Estimates for ideal, clean interfaces

Ir(001) on BaWO4(101) (scheelite structure) was studied in ML-predicted r²SCAN+rVV10 (remark: this method failed a lab check: a work of adhesion's change between two substrates), where its interfacial work of separation equals 0.81 J m-2.
Within ML-predicted r²SCAN+rVV10, RbHoO2(0001) grown on gadolinium tantalate (010) is found to have an interfacial work of separation of 0.25 J m-2.
cobalt monoboride (110) grown on cubic cadmium sulfide (100) was studied in ML-predicted r²SCAN+rVV10 (remark: this method failed a lab check: work of separation), where its interfacial work of separation equals 2.14 J m-2.
Within ML-predicted r²SCAN+rVV10, tantalum hemicarbide (0001) grown on strontium chloride (111) (remark: this method failed a lab check: work of separation) is found to have an interfacial work of separation of 0.66 J m-2.
Within ML-predicted r²SCAN+rVV10, Mo3Ge(100) grown on HgCdTe2(100) [zincblende (110)] (remark: this method failed a lab check: work of separation) is found to have an interfacial work of separation of 1.97 J m-2.
LaCd(111) grown on cesium oxide (0001) was studied in ML-predicted r²SCAN+rVV10 (remark: this method failed a lab check: work of separation), where its interfacial work of separation equals 0.62 J m-2.
Within ML-predicted r²SCAN+rVV10, Pd(001) on PbO(001) (litharge structure) (remark: this method failed a lab check: a work of adhesion's change between two substrates) is found to have an interfacial work of separation of 1.36 J m-2.
Pbam Ru5Si3(010) on Cmcm ZrSi(111) was studied in ML-predicted r²SCAN+rVV10, where its interfacial work of separation equals 3.76 J m-2.